{"compound": "Ag(111)/LiNbO3(11−20) interface", "method": "ML-r²SCAN+rVV10 with HSE06 band edges", "electron barrier [eV]": 0.8}
{"compound": "Ta(110)/MgGa2O4(001) interface", "method": "ML-r²SCAN+rVV10 with HSE06 band edges", "electron barrier [eV]": 0.9}
{"compound": "Co(0001) on Y2Si2O7(111) (thortveitite structure)", "method": "ML-r²SCAN+rVV10 with HSE06 band edges", "electron barrier [eV]": 2.5}
{"compound": "Al3Sc(111) on ZnO(11−20) (wurtzite structure)", "method": "ML-r²SCAN+rVV10 with HSE06 band edges", "electron barrier [eV]": -0.3}
{"compound": "Bi(0001)/ZnAl2O4(001) interface", "method": "ML-r²SCAN+rVV10 with HSE06 band edges", "electron barrier [eV]": 2.7}
{"compound": "CoAl(110) on MoO3(100) (molybdite structure)", "method": "ML-r²SCAN+rVV10 with HSE06 band edges", "electron barrier [eV]": 0.3}
{"compound": "Li(110)/rutile-structured TiO2(110) interface", "method": "ML-r²SCAN+rVV10 with HSE06 band edges", "electron barrier [eV]": 0.2}
{"compound": "Be(0001) on ZrO2-ended BaZrO3(001) (cubic perovskite structure)", "method": "ML-r²SCAN+rVV10 with HSE06 band edges", "electron barrier [eV]": 1.9}
{"compound": "Mo(110)/YPO4(100) interface", "method": "ML-r²SCAN+rVV10 with HSE06 band edges", "electron barrier [eV]": 3.3}
{"compound": "Sn(100)/Cu2O(111) interface", "method": "ML-r²SCAN+rVV10 with HSE06 band edges", "electron barrier [eV]": 0.9}
{"compound": "Be(0001)/CaZrO3(001) interface", "method": "ML-r²SCAN+rVV10 with HSE06 band edges", "electron barrier [eV]": 1.5}
{"compound": "Be(0001)/baddeleyite-structured ZrO2(111) interface", "method": "ML-r²SCAN+rVV10 with HSE06 band edges", "electron barrier [eV]": 1.3}
{"compound": "NiAl(110)/corundum-structured In2O3(01−12) interface", "method": "ML-r²SCAN+rVV10 with HSE06 band edges", "electron barrier [eV]": -0.4}
{"compound": "Ni(001)/Li3PO4(010) interface", "method": "ML-r²SCAN+rVV10 with HSE06 band edges", "electron barrier [eV]": 4.1}
{"compound": "Zr(0001)/La2SiO5(−101) interface", "method": "ML-r²SCAN+rVV10 with HSE06 band edges", "electron barrier [eV]": 1.7}
{"compound": "Bi(0001)/Li3PO4(010) interface", "method": "ML-r²SCAN+rVV10 with HSE06 band edges", "electron barrier [eV]": 4.8}
{"compound": "Cu(001)/MgF2(100) interface", "method": "ML-r²SCAN+rVV10 with HSE06 band edges", "electron barrier [eV]": 2.6}
{"compound": "Ta(110)/BaF2(111) interface", "method": "ML-r²SCAN+rVV10 with HSE06 band edges", "electron barrier [eV]": 2.4}
{"compound": "Pt(111)/diamond-structured C(111) interface", "method": "ML-r²SCAN+rVV10 with HSE06 band edges", "electron barrier [eV]": 3.9}
{"compound": "Mo(110)/bixbyite-structured In2O3(110) interface", "method": "ML-r²SCAN+rVV10 with HSE06 band edges", "electron barrier [eV]": -0.6}
{"compound": "Ni(001)/CaTiO3(100) interface", "method": "ML-r²SCAN+rVV10 with HSE06 band edges", "electron barrier [eV]": 0.2}
{"compound": "Ir(111)/LiF(001) interface", "method": "ML-r²SCAN+rVV10 with HSE06 band edges", "electron barrier [eV]": 6.7}
{"compound": "Zn(0001)/Sb2O3(100) interface", "method": "ML-r²SCAN+rVV10 with HSE06 band edges", "electron barrier [eV]": 1.1}
{"compound": "Re(0001)/Ta2O5(111) interface", "method": "ML-r²SCAN+rVV10 with HSE06 band edges", "electron barrier [eV]": 1.1}